the In2FeGe3Se9 (010) surface (Cm) (from the bulk band edges) was studied in ML-r2SCAN+rVV10, where its ionization potential (IP) equals 5.44 eV.
the Na2ScInO4 (111) surface (P2/m) (from the bulk band edges) was studied in ML-HSE06 hybrid DFT, where its ionization potential (IP) equals 5.90 eV.
Within ML-HSE06 hybrid DFT, the SrB2Se6 (100) surface (Cmce) (from the bulk band edges) is found to have an ionization potential (IP) of 5.93 eV.
The (111) surface of Lu2Sn4O7 (P21) (from the bulk band edges) was studied in ML-r2SCAN meta-GGA, where its ionization potential (IP) equals 4.91 eV.
Within ML-HSE06 hybrid DFT, the (100) surface of Cs2PtF6 (Fm-3m) (from the bulk band edges) is found to have an ionization potential (IP) of 7.58 eV.
Within ML-HSE06 hybrid DFT, the AsCl5 (103) surface (P4/nmm) (from the bulk band edges) is found to have an ionization potential (IP) of 7.90 eV.
the MoAsO4 (100) surface (Pna21) (from the bulk band edges) was studied in ML-HSE06 hybrid DFT, where its ionization potential (IP) equals 6.59 eV.
Within ML-r2SCAN meta-GGA, the Dy2Cu(SO4)2(TeO3)2 (001) surface (P-1) (from the bulk band edges) (remark: 4f levels left out) is found to have an ionization potential (IP) of 6.84 eV.
The (101) surface of Pb3Zr2TiO12 (Pc) (from the bulk band edges) was studied in ML-r2SCAN+rVV10, where its ionization potential (IP) equals 7.28 eV.
the CaNb2O6 (111) surface (P42/mnm) (from the bulk band edges) was studied in ML-HSE06 hybrid DFT, where its ionization potential (IP) equals 7.51 eV.
Within ML-HSE06 hybrid DFT, the VCl2 (100) surface (Pnnm) (from the bulk band edges) is found to have an ionization potential (IP) of 6.96 eV.
the Ag2Zn3ThTe2O12 (101) surface (I41/acd) (from the bulk band edges) was studied in ML-HSE06 hybrid DFT, where its ionization potential (IP) equals 6.59 eV.